Estimates from a network trained on simulations for possibly hypothetical materials (not first-principles results)

ML-RPBE gives the intermetallic CoAl3(130) surface (space group Cmcm, No. 63) an E_ad of H using RPBE of -0.40 eV.